Machine-learning estimates, not calculations

Pm-3m MgPd(111) on I41md NbP(101)
functional: ML-r2SCAN+rVV10
work of separation W_sep: 2.71 J m⁻²

rhombohedral Pd20Te7(01-12)/hexagonal ThNi2(10-10) stack
functional: ML-r2SCAN+rVV10
work of separation W_sep: 3.16 J m⁻²